However they are worded, all statements below give machine-learned estimates of the named method's results, not calculations or measurements. Some random noise has been added.

Estimated HSE06 | a single O atom replacing Te paired with the Ta interstitial at nearest-neighbour distance in zinc-blende CdTe | binding energy (cost of moving the two defects far apart, all species neutral) | 2.32 eV
In the estimated HSE06 description of an extra Pd atom between lattice sites trapped at the As vacancy in InGaAs2, the pair dissociation energy (energy needed to split the neutral pair into isolated neutral defects) is 2.1 eV.
What does estimated r2SCAN give for the interfacial dopant segregation energy of one Mo atom in an interstitial position at the interface of NbNi3 on Si(001) (remark: an idealized interface)? -2.5 eV.
With exchange and correlation described by estimated HSE06, the pair binding strength (energy by which the neutral pair lies below its separate neutral constituents) for a vacancy on the O sublattice adjacent to Ag occupying one Ti site in TiO2 (P42/mnm) is 4.0 eV.
Our estimated HSE06 estimate of the interstitial detachment energy (cost of moving the added interstitial far from the cluster, all species neutral) for an interstitial Li atom attached to a vacancy whose nearest neighbours include one Si in Ge is about 1.8 eV.
Result for Al(001) bonded to aluminium diboride-type MgB2(10-11) with 13.3 O atoms per square nanometre in between (remark: not checked against measurements), estimated r2SCAN level, relaxed work of adhesion: 0.5 J/m2.
The estimated HSE06 prediction for the neutral-state binding energy of interstitial N paired with a single Ca atom replacing Ge at nearest-neighbour distance in germanium is 2.16 eV.
Turning to SiGe, ordered as zinc blende (the real alloy is random) with one vanadium atom in an interstitial position sitting right next to the Pd_Si substitutional defect, the estimated HSE06 pair binding energy (neutral charge states, negative if unbound) amounts to 2.16 eV.
For Pt2Ge (Fe2P type) on Si(001) with Sc at an interstitial site at the interface (remark: an idealized interface), the segregation energy per atom (most stable interface position minus a position inside the semiconductor) at the estimated r2SCAN level of theory is -3.69 eV.
The predicted pair binding energy for interstitial Ru next to the B_Ge substitutional defect in SiGe, ordered as zinc blende (the real alloy is random) (remark: all defects neutral), using estimated HSE06, is about 0.96 eV.
